crystal & symmetry & system & method & remark & result \\
\hline
melt-quenched amorphous Si0.41Ge0.41Ca0.18O1.82 & - & - & ML-r2SCAN+rVV10 & a learned potential made the glass & dens. 3.18 g cm⁻³ \\
CsAlSe2 & C2/c & (001) surface & ML-r2SCAN & - & E_vac − E_VBM 4.94 eV \\
a-SiO2 with a Ru3Ca metal gate & - & - & ML-r2SCAN & a learned potential made the glass & unrelaxed work of separation 1.84 J/m² \\
CoF6SnZn & #149 & - & ML-r2SCAN+U & - & effective mass of holes 1.72 m₀ \\
InP(110) with a NbPt2 overlayer & - & - & ML-r2SCAN with HSE06 band edges & this method failed a lab check & E_c − E_F at the interface 0.36 eV \\
Ru(0001) deposited on V-terminated aluminium diboride-structured VB2(0001) & - & - & ML-r2SCAN+rVV10 & this method failed a lab check & separation work 6.05 J/m² \\
Sr2AgZn3Ge4 & P-4m2 & - & ML-r2SCAN & - & plasma energy ħω_p 4.60 eV \\
NdO6Sc2Sm & #11 & (121) facet & an ML model of the study of adsorption in HSE06 (starting from r2SCAN's structures) & - & OH adsorption energy (HSE06) 0.88 eV \\
BrClPdTe & #12 & - & ML-r2SCAN & - & predicted bandgap energy 0.75 eV \\
Ca3Co5Cu2F34Sn3 & #14 & - & ML-HSE06 & - & predicted bandgap energy 2.52 eV \\
platinum monosilicide & #62 & (101) facet & ML-r2SCAN & - & work function Φ 5.10 eV \\
CaBr2(010) grown on AgLaOS(001) & - & - & ML-r2SCAN+rVV10 with HSE06 band edges & - & valence band offset ΔE_v (positive if lower in the substrate) -2.53 eV \\